Machine-learning estimates, not calculations

Crystal & Space group & System & Theory & Result \\
\hline
zinc-blende InP & F-43m & O on P's site next to a vacancy of In & ML-HSE06 & binding energy (positive if they attract) (O_P(+1) + v_In(-2) → O_P–v_In(-1)) 1.75 eV \\
alpha-quartz germanium(IV) oxide & - & complex formed by an Al substitutional on Ge and a Ti substitutional on Ge (Al_Ge–Ti_Ge) & ML-predicted HSE06 & binding energy (positive if they attract) (Al_Ge(-1) + Ti_Ge(0) → Al_Ge–Ti_Ge(-1)) -0.03 eV \\